monoclinic KUAs<sub>4</sub>N<sub>3</sub>O<sub>9</sub> in No. 13 by ML-HSE06 -> ε<sub>inf</sub> 3.21
tetragonal Sc<sub>2</sub>CGa<sub>8</sub> in No. 123 by ML-r2SCAN -> shear modulus 43.6 GPa
tetragonal WCr<sub>2</sub>O<sub>6</sub>(110) surface in No. 136, from the bulk band edges by ML-r2SCAN+U -> E<sub>vac</sub> − E<sub>VBM</sub> 7.17 eV
rhombohedral EuPuF<sub>6</sub> in No. 166 by ML-r2SCAN+U -> free-carrier plasma frequency 0.33 eV
face-centered cubic Pb(110)/cubic BeSe(110) interface by ML-r2SCAN+rVV10 with HSE06 band edges (remark: this method failed a lab check) -> Schottky barrier height for electrons 1.41 eV
rhombohedral Y<sub>3</sub>ScO<sub>6</sub> in No. 148, point defect Cl<sub>O</sub> by ML-r2SCAN with HSE06 band edges (remark: further charges may be stable) -> donor level (1+/0) above E<sub>v</sub> 5.17 eV
glassy 88SnO<sub>2</sub>·12ZrO<sub>2</sub> by ML-r2SCAN (remark: a learned potential made the glass) -> static relative permittivity ε<sub>r</sub> 15.4
hexagonal Ni<sub>2</sub>TiSb in No. 194 by ML-PBEsol + SOC -> electron-phonon resistivity at 300 K 83 μΩ cm
Ni(111) deposited on CaTiO<sub>3</sub>(001) (orthorhombic perovskite structure) by ML-r2SCAN+rVV10 with HSE06 band edges -> Schottky barrier height for electrons 0.29 eV
tetragonal NaMgZnGaTe<sub>4</sub>(101) surface in No. 82 by ML-r2SCAN -> surface energy 0.32 J m⁻²
orthorhombic SrCaZnP<sub>2</sub> in No. 36, point defect F<sub>i</sub> by an ML model of the study of a defect (r2SCAN+rVV10, against HSE06's band edges) (remark: further charges may be stable) -> ΔH<sub>f</sub> of the defect at E<sub>F</sub> = E<sub>VBM</sub> + E<sub>g</sub>/2 in its most favorable growth limit 1.49 eV
monoclinic ZrS<sub>4</sub>(10-1) surface in No. 15, from the bulk band edges by ML-r2SCAN+rVV10 -> E<sub>vac</sub> − E<sub>VBM</sub> 5.63 eV
monoclinic TiCa<sub>5</sub>Ge<sub>6</sub> in No. 12 by ML-r2SCAN -> free-carrier plasma frequency 2.65 eV
monoclinic CeZr<sub>3</sub>Te<sub>2</sub>S<sub>6</sub> in No. 9 by ML-r2SCAN+rVV10 -> formation energy -1.65 eV atom⁻¹
orthorhombic SrLa<sub>2</sub>Mg<sub>6</sub>Al<sub>4</sub>Cu<sub>8</sub>(110) surface in No. 65 by ML-RPBE -> DFT (RPBE) adsorption energy for H* -0.46 eV
monoclinic CuWO<sub>4</sub> in No. 13 by ML-HSE06, on the structure from r2SCAN -> ε<sub>inf</sub> 5.04